Formula & Symmetry & System & Functional & Remark & Result \\
\hline
Cd2SiO5 (110) surface & Imm2 & from the bulk band edges & ML-DFT-r2SCAN & - & ionization potential 6.3 eV \\
Ga2P3O9F3 & P6_3/m & V_F defect & ML-r²SCAN with HSE06 band edges & further charges may be stable & (0/-1) level relative to the valence band maximum 4.7 eV \\
Na2MnP2O7 & C2/c & - & ML-DFT-HSE06 & - & estimated energy gap 5.2 eV \\
CoMgLa & P-6 & - & ML-DFT-r2SCAN & - & E_form 0.0 eV/atom \\
monolayer PtTe2 on Rh(100) & - & - & ML-r²SCAN+rVV10 with HSE06 band edges & this method failed a lab check & electron barrier height 1.0 eV \\
amorphous Ta67La20Nb13 oxide & - & - & ML-r²SCAN+rVV10 & a learned potential made the glass & ΔE_f -3.2 eV/atom \\
amorphous Ge29Si8Te48Se15 & - & - & an ML model of a learned potential & - & density 4.8 g/cm3 \\
Si$_{20.2}$Al$_{11.3}$Na$_{7.4}$O$_{61.1}$ glass & - & - & ML-DFT-r2SCAN & a learned potential made the glass & total dielectric constant (electronic + ionic) 5.5 \\
SeSn & P6_3/mmc & selenium vacancy hopping, path: the easiest & ML-r²SCAN on a learned potential's paths & - & migration energy barrier 0.7 eV \\
ScTaB4 & P6/mmm & (30-31) surface & ML-DFT-r2SCAN & - & workfunction 4.0 eV \\
amorphous Y93Si7 oxide & - & - & ML-r²SCAN with HSE06's shift & a learned potential made the glass; this method failed a lab check & estimated optical band gap (Tauc) 5.3 eV \\
non-crystalline Ta-Hf-Nb (18 at.% Hf and 11 at.% Nb, balance Ta) & - & - & ML-DFT-r2SCAN & a learned potential made the glass & ΔE_f 0.2 eV/atom \\
β-Ga1.25Al0.75O3/β-In0.25Al0.75GaO3, coherently strained to (001)-oriented β-Al0.25Ga1.75O3 & - & - & an ML model of a dielectric-dependent hybrid + SOC & this method failed a lab check & valence band offset of β-Al0.75Ga1.25O3 with respect to β-Al0.75In0.25GaO3 0.0 eV \\
amorphous SiO2/HfO2 with a mixed-oxide dipole layer (50% U, 50% Lu) & - & - & ML-DFT-r2SCAN & a learned potential made the glass; this method failed a lab check; the HfO2 is largely crystalline & ΔV_T -0.11 V \\
Sr5La24Si4Rh14 & Pmmm & - & ML-DFT-r2SCAN & - & Drude plasma frequency 1.7 eV \\
W alloyed with V (T = 750 K) & - & - & ML-DFT-r2SCAN & - & ΔG_seg (bulk → GB) -0.2 eV \\
P63/mmc BN(0001) on F-43m CdSe(111)A & - & - & ML-r²SCAN+rVV10 & this method failed a lab check & work of separation (WoS) 0.3 J/m2 \\
CdNaPO4 & Pnma & - & ML-DD-r²SCANH & - & estimated energy gap 6.9 eV \\
crystalline RuCo on amorphous ZrO2 & - & - & ML-DFT-r2SCAN & a learned potential made the glass & ideal work of separation with unrelaxed surfaces 1.8 J/m2 \\
ordered Ba0.25Ca0.75SiN2 & C2/c & - & ML-DFT-r2SCAN & - & estimated energy gap 3.3 eV \\
bismuth lanthanum tantalum oxide glass (Bi0.37La0.34Ta0.29O1.79) & - & - & ML-r²SCAN+rVV10 & a learned potential made the glass & elastic modulus 65 GPa \\
V2TeO8 (100) surface & Cm & - & ML-r²SCAN+rVV10 & - & surface energy σ 0.5 J/m2 \\
Ta5Lu6Se4S18 (0001) surface & P-31m & - & ML-DFT-r2SCAN & - & workfunction 6.6 eV \\
Mg2P2Se6 & R-3 & Ru_i defect, in the growth limit that most favours this defect & ML-r²SCAN+rVV10 with HSE06 band edges & further charges may be stable & formation energy with the Fermi level at midgap 2.7 eV \\